However they are worded, all statements below give machine-learned estimates of the named method's results, not calculations or measurements. Some random noise has been added.

We report the estimated HSE06 pair binding energy (energy of the isolated neutral defects minus that of the neutral pair) for Fe substituting for Si with Sc at an interstitial site as its nearest neighbour in SiGe as about 2.1 eV.
Based on estimated HSE06, the binding energy (cost of moving the two defects far apart, all species neutral) for a complex of an extra Sc atom between lattice sites and vanadium on the Si sublattice at nearest-neighbour separation in Si is estimated at 1.65 eV.
For one Se atom in place of a host Si atom adjacent to one Mo atom in an interstitial position in silicon, the estimated HSE06 binding energy (drop in energy from two distant neutral defects to one neutral pair) is 0.19 eV.
For a defect pair in germanium with Mn at a site normally held by Ge next to Fe occupying one Ge site, the neutral-pair binding energy (positive when the pair is more stable than its separate neutral parts) expected from estimated HSE06 is 1.65 eV.
We report the estimated HSE06 pair stabilization energy (energy saved by combining two neutral defects into a neutral complex) for O occupying one Ge site and N at an interstitial site side by side in SiGe, ordered as zinc blende (the real alloy is random) as about 2.9 eV.
With estimated HSE06, the binding energy (separated minus paired, all defects neutral) for one Ag atom in an interstitial position adjacent to an extra Ni atom between lattice sites in SiGe (F-43m) is 0.5 eV.
